tetragonal Sr6Se3S8O4(0 0 1) surface (I4/m, no. 87), from the bulk band edges / ML-HSE06 / E_vac − E_VBM: 5.46 eV
triclinic C13H15N3O2S (P-1, no. 2) / ML-r²SCAN / electronic dielectric constant: 2.98
Pm-3m Sr3BiN(110)/I-42m Cu2CdGeTe4(001) stack / ML-r2SCAN+rVV10 with HSE06 band edges / ΔE_v (Sr3BiN relative to Cu2CdGeTe4): 0.41 eV
ZrC(100)/monolayer ZrS3 junction / ML-r2SCAN+rVV10 / work of adhesion W_adh for rigid separation: 0.58 J m⁻²
Ba5Al9Zn18Ni7 (C2/m) / ML-r²SCAN / formation enthalpy: -0.26 eV per atom
orthorhombic CeSeF(1 0 0) surface (Pnma, no. 62), from the bulk band edges / ML-r2SCAN+rVV10 / E_vac − E_VBM: 4.68 eV
Ta3Cu gate electrode on amorphous Al2O3 / ML-r²SCAN (remark: a learned potential made the glass; this method failed a lab check) / effective work function: 3.92 eV
rhombohedral UI2F (R3m, no. 160) / ML-r2SCAN+rVV10 / effective mass of electrons: 0.89 m0
rhombohedral NaInSnP2 (R3m, no. 160) / ML-HSE06 / electronic dielectric constant: 9.4
amorphous Mo67B30Al3 / ML-r²SCAN (remark: a learned potential made the glass) / formation energy: -0.01 eV per atom
tetragonal Mg4Pt15As (P4/mmm, no. 123), pair of Mg_As and As_Mg antisite defects, charge: 0 / ML-r²SCAN / E_f (close antisite pair): -0.19 eV
monoclinic Rh5Sn8(1 0 0) surface (P2/m, no. 10) / ML-RPBE / carbon adsorption energy calculated with the RPBE functional: 3.73 eV
SrGe contact to 4H-SiC(0001) / ML-r2SCAN with HSE06 band edges (remark: this method failed a lab check) / E_c − E_F at the interface: 0.73 eV
bilayer FeOBr / ML-r2SCAN+rVV10 (remark: this method failed a lab check) / work of separation W_sep: 0.232 J m⁻²
non-crystalline Si32Te22Se46 (at.%) / an ML model of a learned potential / density (d): 3.42 g cm⁻³
BL GeAs2 / ML-r2SCAN+rVV10 (remark: this method failed a lab check) / work of separation W_sep: 0.319 J m⁻²